Estimates only: a machine-learned model predicted what each named method would give, and no value below is a calculation or measurement. Some random noise has been added.

When amorphous Zr0.7La0.3O1.85 on Si(001) with C at a site normally held by Si at the interface (remark: an idealized interface; a learned potential made the glass) is treated with estimated r2SCAN, the energy of segregation (dopant at the optimal interface site minus dopant in the semiconductor) is -0.8 eV.
For the nearest-neighbour configuration of Cr occupying one N site and Ti at a site normally held by Si in Si2N2O (Cmc21) (remark: all defects neutral), estimated HSE06 gives the pairwise binding energy as 0.72 eV.
The segregation energy (final minus initial energy as the dopant leaves the semiconductor interior for the best interface site) for Zn on a host lattice site at the buried interface of W-covered Ge(111) (remark: an idealized interface), according to estimated r2SCAN, is -1.0 eV.
The estimated HSE06 number for the pair binding energy (neutral charge states, negative if unbound) of substitutional Re immediately neighbouring the Ba_Si substitutional defect in Si is 2.0 eV.
